Surrogate-model predictions (not calculations)

ML-r2SCAN+rVV10 with HSE06 band edges run on P-3m1 MgBr2(0001) on Pmc21 ScAlN2(010) [wurtzite (10-10)] finished: valence band offset (film relative to the substrate) = -3.70 eV
an ML model of a dielectric-dependent hybrid + SOC run on Ba0.5Ca0.5TiO3/CaZrO3 interface, coherently strained to (001)-oriented K0.5Ag0.5Ta0.25Nb0.75O3 (remark: this method failed a lab check) finished: valence band offset (first layer relative to the second layer) = 0.70 eV
ML-r²SCAN run on γ-brass Ag5Zn8 finished: bulk modulus = 106 GPa
ML-r2SCAN+U run on orthorhombic HgMnNiO9P2 (Pnma, No. 62) finished: ΔH_f = -1.92 eV atom⁻¹
ML-r²SCAN run on crystalline HfTaOs2 on amorphous Al2O3 with 4.5 O/nm² between them (remark: a learned potential made the glass) finished: work of separation with slabs frozen at the interface geometry = 2.92 J m-2
ML-r2SCAN+rVV10 run on Sr-terminated SrVO3(001) (cubic perovskite type) covered by V(110) (remark: this method failed a lab check) finished: work of separation W_sep = 1.88 J m-2
ML-r2SCAN+rVV10 with HSE06 band edges run on RuAl(110) on Ti-ended CaTiO3(010) (orthorhombic perovskite structure) finished: n-type SBH = 0.48 eV
ML-r²SCAN run on monoclinic C14H14AgN5O3 (P2/c, No. 13) finished: shear modulus = 6.0 GPa
ML-r2SCAN with HSE06 band edges run on cubic ScN (scandium mononitride) (Fm-3m, No. 225), Mg_{Sc}, at the allowed chemical potentials that minimize its formation energy (remark: further charges may be stable) finished: ΔH_f (E_F = E_VBM + E_g/2) = 0.69 eV
ML-r2SCAN+rVV10 run on film of YCu5(11-21) (P6/mmm) on HfS2(0001) (P-3m1) (remark: this method failed a lab check) finished: work of separation W_sep = 1.30 J m-2
ML-r2SCAN+rVV10 with HSE06 band edges run on BaMg2Bi2(0001) (P-3m1)/GeTe(110) (Fm-3m) heterostructure, fit 2 finished: valence band offset (film relative to the substrate) = 0.26 eV
ML-r2SCAN+rVV10 run on tetragonal Ba3CaMnSe5 (I-4, No. 82) finished: shear modulus = 21.6 GPa
ML-r2SCAN+rVV10 run on LaB6(111) (calcium hexaboride type) covered by Pd(001) (remark: this method failed a lab check) finished: work of separation W_sep = 3.21 J m-2
ML-r²SCAN run on rhombohedral Co8Sb7Se8Ta (R-3m, No. 166) finished: bulk modulus = 115 GPa
ML-r2SCAN with HSE06 band edges run on CaO2 (I4/mmm), Cr on Ca's site (remark: further charges may be stable) finished: (0/+1) defect level above the top of the valence band = 2.36 eV
ML-r²SCAN run on tetragonal Al7Ti(113) surface (P4/nmm, No. 129) finished: surface energy per unit area = 1.11 J m-2
ML-r²SCAN run on monoclinic Ir3Pt21Rh2Sn2 (C2/m, No. 12) finished: bulk modulus = 262 GPa
ML-r2SCAN+rVV10 run on amorphous H40Si37N13P10 at 1.956 g/cm³ (remark: a learned potential made the glass) finished: Young's modulus = 56 GPa
ML-r²SCAN run on orthorhombic B2FeMn(010) surface (Pmmn, No. 59) finished: H adsorption energy (r2SCAN) = -0.26 eV
ML-r²SCAN run on TiGe (Pm-3m), (111) surface finished: work function φ = 4.28 eV
ML-r2SCAN+rVV10 run on monolayer GeSe on a Cu(111) electrode finished: unrelaxed interfacial cleavage energy = 1.21 J m-2
ML-r2SCAN+rVV10 with HSE06 band edges run on monolayer α-In2Se3 (octahedral In down) on an Al(111) electrode (remark: this method failed a lab check) finished: n-type SBH = -0.44 eV
ML-HSE run on orthorhombic AsBePSn (I2_12_12_1, No. 24), O_{As} (remark: further charges may be stable) finished: (−1/0) defect level above the top of the valence band = 0.42 eV
ML-HSE06 on a learned potential's paths run on CdZnSe2 (P-4m2), Se migration by the interstitial mechanism, path: the easiest finished: diffusion energy barrier = 0.35 eV